## As3LaTh2 (C2/m)
ML-r²SCAN+rVV10 results
K0: 95 GPa